Estimates for ideal, clean interfaces

V5Si3(110) [I4/mcm] on a GdVO4(100) [I41/amd] substrate by surrogate r2SCAN+rVV10 (remark: this method failed a lab check: work of separation) -> ideal work of separation (W_sep) 2.16 J/m^2
Al(110) [Fm-3m] on an Os(10-11) [P63/mmc] substrate by surrogate r2SCAN+rVV10 -> ideal work of separation (W_sep) 4.64 J/m^2
Na4OI2(001) [I4/mmm] on a Mg2Si(110) [Fm-3m] substrate by surrogate r2SCAN+rVV10 -> ideal work of separation (W_sep) 0.19 J/m^2
Cmcm ZrSi2(001) on P4/mmm FeNi(001) by surrogate r2SCAN+rVV10 -> ideal work of separation (W_sep) 3.81 J/m^2
TiGe2(010) [Fddd] on a ScB2(0001) [P6/mmm] substrate by surrogate r2SCAN+rVV10 -> ideal work of separation (W_sep) 3.33 J/m^2
P4/mcc NbTe4(110) on Cmce P(010) by surrogate r2SCAN+rVV10 (remark: this method failed a lab check: work of separation) -> ideal work of separation (W_sep) 0.22 J/m^2
Fm-3m Cu(100) on Pbcm PbO(100) by surrogate r2SCAN+rVV10 (remark: this method failed a lab check: work of separation) -> ideal work of separation (W_sep) 0.83 J/m^2
Nb2C(100) [Pnma] on a Pr2O2S(0001) [P-3m1] substrate by surrogate r2SCAN+rVV10 (remark: this method failed a lab check: work of separation) -> ideal work of separation (W_sep) 1.72 J/m^2
TiC(100) [Fm-3m] on a KErTe2(10-14) [R-3m] substrate by surrogate r2SCAN+rVV10 (remark: this method failed a lab check: work of separation) -> ideal work of separation (W_sep) 0.66 J/m^2
YRh2(100) [Fd-3m] on a BeSe(100) [F-43m] substrate by surrogate r2SCAN+rVV10 (remark: this method failed a lab check: work of separation) -> ideal work of separation (W_sep) 2.46 J/m^2
Ir(110) [Fm-3m] on a NaYS2(0001) [R-3m] substrate by surrogate r2SCAN+rVV10 (remark: this method failed a lab check: work of separation) -> ideal work of separation (W_sep) 0.89 J/m^2
TaO2(110) [P42/mnm] on a K2S3(010) [Cmc21] substrate by surrogate r2SCAN+rVV10 (remark: this method failed a lab check: work of separation) -> ideal work of separation (W_sep) 1.32 J/m^2
Ag(111)/N-terminated Ta2N(0001) interface by surrogate r2SCAN+rVV10 (remark: this method has passed no lab check, and failed one on pairs that react) -> separation work 1.34 J/m^2
TaN(10-10) [P-6m2] on a SnF4(001) [I4/mmm] substrate by surrogate r2SCAN+rVV10 (remark: this method failed a lab check: work of separation) -> ideal work of separation (W_sep) 0.52 J/m^2
V(110)/N-terminated tungsten carbide-structured TaN(0001) interface by surrogate r2SCAN+rVV10 (remark: this method has passed no lab check, and failed one on pairs that react) -> separation work 7.01 J/m^2
ScAl3(100) [Pm-3m] on a TiW(100) [Fd-3m] [bcc (100)] substrate by surrogate r2SCAN+rVV10 -> ideal work of separation (W_sep) 3.2 J/m^2
Pd13Te3(100) [Fd-3m] on a Ca2AsI(10-14) [R-3m] substrate by surrogate r2SCAN+rVV10 (remark: this method failed a lab check: work of separation) -> ideal work of separation (W_sep) 1.58 J/m^2
Mo(111) [Im-3m] on a Pd20Te7(11-20) [R-3] substrate by surrogate r2SCAN+rVV10 -> ideal work of separation (W_sep) 3.84 J/m^2
6H SiC(0001)B on a Zn2SnO4(101) [Imma] [spinel (111)] substrate by surrogate r2SCAN+rVV10 -> ideal work of separation (W_sep) 2.92 J/m^2
NbAs(101) [I41md] on an Y2C(0001) [R-3m] substrate by surrogate r2SCAN+rVV10 -> ideal work of separation (W_sep) 3.42 J/m^2
KLaS2(10-14) [R-3m] on a CuInTe2(110) [I-42d] substrate by surrogate r2SCAN+rVV10 -> ideal work of separation (W_sep) 0.44 J/m^2
FeRh(110) [Pm-3m] on a GaSe(0001) [P-6m2] substrate by surrogate r2SCAN+rVV10 (remark: this method failed a lab check: work of separation) -> ideal work of separation (W_sep) 0.63 J/m^2
Pm-3m FeNi3(111) on Cmc21 Ge2ON2(100) by surrogate r2SCAN+rVV10 (remark: this method failed a lab check: work of separation) -> ideal work of separation (W_sep) 2.74 J/m^2
Zr5Al3C(10-11) [P63/mcm] on a Th2N2Te(103) [I4/mmm] substrate by surrogate r2SCAN+rVV10 (remark: this method failed a lab check: work of separation) -> ideal work of separation (W_sep) 1.92 J/m^2